Machine-learning estimates, not calculations

ML-r2SCAN+rVV10 predicts that SnTe(110) covered by TiAl3(001) (remark: this method failed a lab check: work of separation) has a work of separation of 1.5 J/m².
ML-r2SCAN+rVV10 predicts that PtSi(210) covered by Sr(111) (remark: this method has passed no lab check, and failed one on pairs that react) has a work of separation of 2.27 J/m².
ML-r2SCAN+rVV10 predicts that ZnAs(100) covered by TmTl(100) (remark: this method failed a lab check: work of separation) has a work of separation of 2.34 J/m².
ML-r2SCAN+rVV10 gives Rb2O(111) covered by Hf2Si(101) (remark: this method failed a lab check: work of separation) a work of separation of 1.45 J/m².
ML-r2SCAN+rVV10 gives MnIr(101) covered by tetragonal YSi2(103) a work of separation of 3.1 J/m².
ML-r2SCAN+rVV10 gives I41/amd MoB(001) on P-3m1 TiSe2(0001) a work of separation of 1.18 J/m².
ML-r2SCAN+rVV10 predicts that YB2(10-11) covered by WN(0001) has a work of separation of 5.25 J/m².
ML-r2SCAN+rVV10 predicts that Nb3Ge(100) covered by ThNi2(0001) has a work of separation of 4.8 J/m².